Learned estimates of DFT results for known or invented materials:

[ML-HSE06] amorphous GaSbS (atomic ratio Ga:Sb:S = 16:24:60) (remark: a learned potential made the glass): estimated band gap E_g excluding band-tail states = 2.28 eV
[ML-HSE06] amorphous Ge29Si10Sb13Te48 (remark: a learned potential made the glass): estimated band gap E_g excluding band-tail states = 1.32 eV
[ML-r2SCAN+D3] amorphous Si26Se16S58 (remark: a learned potential made the glass): estimated band gap E_g excluding band-tail states = 2.74 eV
[ML-r2SCAN+D3] amorphous As29Sb7Te53Se11 (remark: a learned potential made the glass): estimated band gap E_g excluding band-tail states = 1.04 eV
[ML-HSE06] amorphous GeTe3S (remark: a learned potential made the glass): estimated band gap E_g excluding band-tail states = 1.51 eV
[ML-r2SCAN+D3] amorphous GaSbTeSe (atomic ratio Ga:Sb:Te:Se = 8:6:8:78) (remark: a learned potential made the glass): estimated band gap E_g excluding band-tail states = 1.19 eV
[ML-HSE06] amorphous GaGeTe (atomic ratio Ga:Ge:Te = 14:15:71) (remark: a learned potential made the glass): estimated band gap E_g excluding band-tail states = 1.29 eV
[ML-HSE06] amorphous Si16.9Al6.9Y5.2Ta5.5O65.6 (remark: a learned potential made the glass): estimated band gap including tail states = 5.28 eV
[ML-r2SCAN+D3] amorphous GeSiSbSe (atomic ratio Ge:Si:Sb:Se = 18:12:8:62) (remark: a learned potential made the glass): estimated band gap E_g excluding band-tail states = 1.84 eV
[ML-HSE06] amorphous Al–Si–Ta–O–N (19.8 at.% Al, 14.1 at.% Si, 4.2 at.% Ta, 48.9 at.% O and 13 at.% N) (remark: a learned potential made the glass): estimated band gap including tail states = 4.14 eV
[ML-r²SCAN] amorphous Mg16.3Ta15.6Si4.3O63.8 (remark: a learned potential made the glass): estimated band gap including tail states = 3.91 eV
[ML-HSE06] amorphous SbTeSe (atomic ratio Sb:Te:Se = 57:37:6) (remark: a learned potential made the glass): estimated band gap E_g excluding band-tail states = 1.16 eV
[ML-r2SCAN+D3] amorphous As36Si16Se48 (remark: a learned potential made the glass): estimated band gap E_g excluding band-tail states = 1.85 eV
[ML-HSE06] amorphous Se17Si12S62As9 (remark: a learned potential made the glass): estimated band gap E_g excluding band-tail states = 2.91 eV
[ML-HSE06] amorphous Sb73Ti27 oxide (remark: a learned potential made the glass): estimated band gap including tail states = 3.68 eV
[ML-HSE06] amorphous Si73Al19Ti8 oxide (remark: a learned potential made the glass): estimated band gap including tail states = 4.74 eV